Estimated by a model fitted to DFT

Within ML-predicted HSE06, a V_O vacancy next to a Na atom at an interstitial site in HfO2 (Pca21) is found to have a binding energy, neutral complex from neutral partners of 1.31 eV.